# Values estimated by a neural network for possibly hypothetical materials (not calculations)

NdNiGe in Pnma, No. 62; ML-r²SCAN; resistivity at 300 K: 91 μΩ cm
PrUTe2 in R-3m, No. 166; ML-r²SCAN+rVV10; bulk modulus: 59 GPa
La3Er4In4Pt in Pnma; ML-r²SCAN; shear modulus: 27.8 GPa
BaMnWO6 in P312, No. 149, v_{W} migration, ion charge: 2, path: the easiest; ML-HSE06 on a learned potential's paths; migration barrier: 2.57 eV
amorphous SiO2/HfO2 with an oxide layer of 50% Mg and 50% Nd; ML-r²SCAN (remark: a learned potential made the glass; this method failed a lab check; the HfO2 is largely crystalline); threshold shift: -0.476 V
MgS1−xSex (x = 0.125)/In0.4375Al0.5625As0.375P0.625 heterojunction, strained to ZnS0.5Se0.5 (001); ML-HSE06 + SOC (remark: this method failed a lab check); electron barrier from the first layer into the second: -0.37 eV
LaSc5Al3 in P-62m, No. 189; ML-r²SCAN; plasma frequency: 2.27 eV
ScO(IO3) in Pnma, No. 62, (010) face, from the bulk band edges; ML-r²SCAN; ionization potential: 7.07 eV